AgAlTe4Zn2 [I-42m], Li_Zn; ML-r2SCAN+rVV10 with HSE06 band edges (remark: further charges may be stable); (0/-) defect level above the top of the valence band: 0.04 eV
C8Co7WY4 [C2/m], migration of the carbon vacancy, path: the easiest; ML-r2SCAN on a learned potential's paths; migration energy barrier: 2.53 eV
Cu8Li2Sb5Sr2 [R-3m], (0001) slab; ML-r2SCAN+rVV10; surface energy γ: 0.63 J m⁻²
C16H22Br2N2 [P-1]; ML-r2SCAN+rVV10; effective hole mass: 6.5 mₑ
Cs2Te3 [Cmc21]; ML-r2SCAN and r2SCAN+rVV10; static ε_r: 10.3
CoMn6PdSi4V4 [Imm2]; ML-DFT-r2SCAN; E_f: -0.40 eV atom⁻¹
InGaNiSe4 [I-4m2]; ML-r2SCAN+rVV10; effective hole mass: 1.36 mₑ
C8Si8Zn [R-3m]; ML-DFT-r2SCAN; E_f: -0.13 eV atom⁻¹